Machine-learning estimates, not calculations

Q: What does ML-r²SCAN+rVV10 give for Al(111) on PtSi(011) (MnP structure) (remark: this method has passed no lab check, and failed one on pairs that react)?
A: The reversible work per unit area to separate the interface into two free surfaces is 2.1 J m-2.

Q: What does ML-r²SCAN+rVV10 give for P6/mmm SrPd5(0001) on Cmc21 Si2N2O(110) (remark: this method failed a lab check: work of separation)?
A: The work per unit area to separate the interface into two free surfaces is 2.1 J m-2.